Properties predicted by machine learning for materials that may not exist (not simulated directly):

With ML-r²SCAN+rVV10 and r²SCAN, we obtain for CuAlI4 (P-42c, no. 112) a mean longitudinal polar phonon of 24 meV.
Calculations on Ag3S2 (Cm) with ML-r2SCAN meta-GGA yield a states at the Fermi level of 0.39 per eV per atom.